A fitted model's guesses:

With ML-r2SCAN+rVV10, we obtain for Ca3Hf3Sn4Sb4Au7 [P-1] (remark: without LO-TO splitting) a highest phonon wavenumber at q = 0 (without LO–TO splitting) of 197 cm⁻¹.

With ML-HSE06+SOC, we obtain for AlSb/In0.3125Ga0.6875As on InP(001) (remark: this method failed a lab check) a conduction band offset (In0.3125Ga0.6875As relative to AlSb) of -0.82 eV.

Calculations on a dilute Ru dopant in Hf (hafnium metal) [P63/mmc] with ML-r²SCAN yield an E_sol relative to the pure solute element of 0.50 eV.

Calculations on In0.875Ga0.125As/InP on AlP0.875Sb0.125(001) with ML-HSE06+SOC (remark: this method failed a lab check) yield a valence band offset (In0.875Ga0.125As relative to InP) of 0.61 eV.

With ML-r²SCAN, we obtain for LaS2 (lanthanum disulphide) [C2/m] a m_h of 1.06 mₑ.

With ML-r²SCAN, we obtain for Lu3Ga on amorphous HfO2 (remark: a learned potential made the glass; this method failed a lab check) an effective gate work function φ_m,eff of 3.30 eV.

With ML-r2SCAN+rVV10, we obtain for the (21-2) Cu2ZnP8 surface [P21/c] an ionization potential (IP) of 4.86 eV.

Calculations on the (010) In2Tc21SnN6 surface [Pmn21] with ML-r²SCAN yield a specific surface energy of 1.20 J m-2.

Calculations on the (102) surface of MgMnF4 [C2/c] (from the bulk band edges) with ML-r2SCAN+U yield an ionization potential (IP) of 6.65 eV.

With an ML model of a learned potential, we obtain for amorphous (Al2O3)0.687(SiO2)0.261(Sc2O3)0.052 a mass density of 2.87 g/cm3.

With ML-r²SCAN, we obtain for KSbO2 [C2/c] an electronic dielectric constant of 3.53.

With ML-r2SCAN and r2SCAN+rVV10, we obtain for Cs2S2 (dicesium disulfide) [Pbam] an electronic dielectric constant of 3.43.

Calculations on NiPd3O4 [Pmna] with ML-r2SCAN+U yield a predicted VBM–CBM gap of 0.51 eV.

Calculations on W2MoO6 [C2/m] with ML-r2SCAN+U yield an effective mass of electrons of 1.49 mₑ.

Calculations on Bi3VO7 [R3m] (at 300 kelvin) with ML-r²SCAN yield a lattice thermal conductivity without isotope scattering of 0.99 W/mK.

With ML-r2SCAN+rVV10, we obtain for tetragonal Zr3Te(110) deposited on cubic CaS(100), fit 2 (remark: this method failed a lab check) a work per unit area to separate the interface into two free surfaces of 1.26 J m-2.